Estimates for ideal, clean interfaces

We ran surrogate r2SCAN+rVV10 on V3Ge(111) deposited on Ac(111) and found that its work of separation W_sep is 2.72 J/m^2.
When NiSi2(111) deposited on HfSiO4(101) is calculated with surrogate r2SCAN+rVV10 (remark: this method failed a lab check: work of separation), the work of separation W_sep is 1.02 J/m^2.
When the TiSi(210)/Nb(110) interface is calculated with surrogate r2SCAN+rVV10 (remark: this method has passed no lab check, and failed one on pairs that react), the work of separation W_sep is 3.68 J/m^2.
When Pt(110) deposited on Pm(0001) is calculated with surrogate r2SCAN+rVV10, the work of separation W_sep is 4.92 J/m^2.
We ran surrogate r2SCAN+rVV10 on VTc(110) deposited on MgTe(11-20) (remark: this method failed a lab check: work of separation) and found that its work of separation W_sep is 1.54 J/m^2.
We ran surrogate r2SCAN+rVV10 on Na2S(111) deposited on Ag3AsS4(010) and found that its work of separation W_sep is 0.37 J/m^2.
We ran surrogate r2SCAN+rVV10 on Ba(110) on B-ended MoB2(0001) (rhombohedral MoB2 structure) (remark: this method has passed no lab check, and failed one on pairs that react) and found that its work of separation W_sep is 2.85 J/m^2.
When Nb(100) deposited on As(0001) is calculated with surrogate r2SCAN+rVV10, the work of separation W_sep is 3.31 J/m^2.
When Pnma Sr3SiO(010) on Fd-3m Lu2Ti2O7(100) is calculated with surrogate r2SCAN+rVV10, the work of separation W_sep is 2.25 J/m^2.
When ZrTe3(001) deposited on ScAl3(100) is calculated with surrogate r2SCAN+rVV10, the work of separation W_sep is 1.1 J/m^2.
When I4/mcm Ta5Ge3(110) on P63/mmc MnSb(10-10) is calculated with surrogate r2SCAN+rVV10, the work of separation W_sep is 2.62 J/m^2.
When ZrRu(111) deposited on Sc5Si3(0001) is calculated with surrogate r2SCAN+rVV10, the work of separation W_sep is 4.52 J/m^2.
When TaSb2(20-1) deposited on MoB2(01-12) is calculated with surrogate r2SCAN+rVV10, the work of separation W_sep is 2.02 J/m^2.
We ran surrogate r2SCAN+rVV10 on TaC(100) deposited on TlSbTe2(0001) (remark: this method failed a lab check: work of separation) and found that its work of separation W_sep is 0.49 J/m^2.
We ran surrogate r2SCAN+rVV10 on Sn(100) on Ta2Si(112) (CuAl2 structure) (remark: this method has passed no lab check, and failed one on pairs that react) and found that its work of separation W_sep is 2.37 J/m^2.
When I4/mmm WSi2(001) on Fm-3m CaF2(111) is calculated with surrogate r2SCAN+rVV10 (remark: this method failed a lab check: work of separation), the work of separation W_sep is 0.53 J/m^2.
When Cs2ZrCl6(111) deposited on ZnAl2S4(111) is calculated with surrogate r2SCAN+rVV10, the work of separation W_sep is 0.6 J/m^2.
We ran surrogate r2SCAN+rVV10 on MgV2O6(001) deposited on AlP(110) and found that its work of separation W_sep is 0.71 J/m^2.
When ScGe(001) deposited on V3Sn(100) is calculated with surrogate r2SCAN+rVV10, the work of separation W_sep is 3.36 J/m^2.
We ran surrogate r2SCAN+rVV10 on Hf3Si2(100) deposited on CuGaTe2(110) (remark: this method failed a lab check: work of separation) and found that its work of separation W_sep is 2 J/m^2.
We ran surrogate r2SCAN+rVV10 on PtSe2(0001) deposited on V3Si(100) and found that its work of separation W_sep is 2.45 J/m^2.
We ran surrogate r2SCAN+rVV10 on P63/mmc MgMoN2(10-10) on C2/c BiO2(100) and found that its work of separation W_sep is 2.2 J/m^2.
When Ta2Se3(10-1) deposited on TbZn(110) is calculated with surrogate r2SCAN+rVV10, the work of separation W_sep is 1.77 J/m^2.
We ran surrogate r2SCAN+rVV10 on KO(110) deposited on PtP2(110) and found that its work of separation W_sep is 0.9 J/m^2.